Compound & Space group & Case & Theory & Result \\
\hline
hexagonal disilver telluride (Ag2Te) & P63/mmc, No. 194 & - & ML-r²SCAN & largest principal plasma frequency 1.27 eV \\
orthorhombic Au8SnS6 & Pna21, No. 33 & - & ML-HSE & reflectivity below the band gap 0.223 \\
rhombohedral TiNb(NO4)3 & R3c, No. 161 & - & ML-r²SCAN & vibrational Helmholtz energy A_vib at 200 K 89.4 meV/atom \\
NbScPd2 & P4/mmm & - & ML-r²SCAN & rms band velocity at the Fermi level 5.51 ×10⁵ m/s \\
monoclinic V4GaGeAsO15 & P21/c, No. 14 & T = 300 K & ML-r2SCAN+U & median relaxation time τ of the heat carriers 4.6 ps \\
Hg0.3125Zn0.5625Cd0.125S–In0.0625Ga0.9375P heterointerface (substrate: Si0.15625Ge0.84375(001)) & - & - & ML-HSE06 + spin-orbit coupling & estimated Eg(first layer) 1.85 eV \\
cubic ZnCr5Se8 & F-43m, No. 216 & - & ML-r2SCAN+rVV10 & θ_Debye 244 K \\
Ba3InBi3 & P21/c & - & ML-r2SCAN+rVV10 & E-modulus 36.3 GPa \\